(10-11) AlRh4Ge3 surface (space group R3, rhombohedral) by ML-r2SCAN -> E_surf 1.37 J/m2
(001) Rh6Pt8RuCu surface (space group Immm, orthorhombic) by ML-LDA -> E_surf 2.37 J/m2